README: all listed values are machine-learned estimates of what the stated method would give and should not be cited as calculations or measurements. Some random noise has been added.

Here the segregation energy (dopant energy at the best interface site minus that inside the semiconductor) for the Y3Au2/Si(001) heterointerface hosting the Zr_i defect (remark: an idealized interface) is given by ML-r²SCAN as about -3.1 eV.
Note that the ML-r²SCAN interface segregation energy (lowest-energy interface site minus semiconductor bulk site) for one Mo atom in an interstitial position at the boundary between Si(111) and a film of NbCr2 (relaxed from COD 1524739) (remark: an idealized interface) is -2.9 eV.
For a system consisting of Ga at a site normally held by Si in the interfacial region of V3Pt (relaxed from COD 1538794)/Si(111) (remark: an idealized interface), the ML-r²SCAN interfacial dopant segregation energy is -1.1 eV.
Result for substitutional S on the Si site at the interface of Si(001) with an overlayer of a-Zr0.9Al0.1O1.95 (remark: an idealized interface; a learned potential made the glass), ML-r²SCAN level, best-site segregation energy (interface minus semiconductor interior): -1.1 eV.
For a system consisting of Zn occupying one Si site at an interface site in the a-Sc0.6La0.4O1.5/Si(001) stack (remark: an idealized interface; a learned potential made the glass), the ML-r²SCAN interface segregation energy (lowest-energy interface site minus semiconductor bulk site) is about 0.1 eV.
In this work, the interface segregation energy (referenced to the dopant inside the semiconductor, negative if the best interface site attracts it) for a single Mg atom replacing Si placed at the ScAg-on-Si(110) interface (remark: an idealized interface) at the ML-r²SCAN level is about -2.30 eV.
When the Mo_i defect at the buried interface of CoSi-covered Ge(001) (remark: an idealized interface) is treated with ML-r²SCAN, the best-site segregation energy (interface minus semiconductor interior) is -3.1 eV.
The short answer is that the ML-r²SCAN segregation energy (dopant energy at the best interface site minus that inside the semiconductor) for the a-Al0.8Y0.2O1.5/Ge(001) interface with Zn at an interstitial site (remark: an idealized interface; a learned potential made the glass) is -2.3 eV.
The ML-r²SCAN value of the solute segregation energy (energy with the dopant at its preferred interface site less that with it in the semiconductor) for S substituting for Si at the boundary between Si(110) and a film of Sc3In (remark: an idealized interface) is about -3.1 eV.
The ML-r²SCAN result for the segregation energy of the Zr_i defect at an interface site in the W/Ge(001) stack (remark: an idealized interface) is -2.53 eV.
The bulk-to-interface transfer energy (dopant energy at the best interface site minus that in the semiconductor) that ML-r²SCAN assigns to C occupying one Si site at the boundary between Si(001) and a film of Ni3Ge (Cu3Au type) (remark: an idealized interface) is about -0.92 eV.
ML-r²SCAN puts the interfacial segregation energy (energy at the preferred interface site, taking the semiconductor interior as zero) for a single Cr interstitial sitting between the HfSi (FeB type) film and the SiGe(001) surface (remark: an idealized interface) at -2.9 eV.
For Co at an interstitial site at the HfRh3/Si(110) interface (remark: an idealized interface), the ML-r²SCAN energy of segregation (dopant at the optimal interface site minus dopant in the semiconductor) is -2.70 eV.
Here the segregation energy for the Be/Si(110) interface with an interstitial Pd atom (remark: an idealized interface) is given by ML-r²SCAN as about -1.4 eV.
Estimated segregation energy per dopant atom for the W interstitial in the interfacial region of Pd (fcc)/Si(001) (remark: an idealized interface) (ML-r²SCAN): about -1.8 eV.
When Ge at a site normally held by Si at the plane of contact between Hf3Ge2 (U3Si2 type) and Si(001) (remark: an idealized interface) is treated with ML-r²SCAN, the interface segregation energy (lowest-energy interface site minus semiconductor bulk site) is about 0.0 eV.
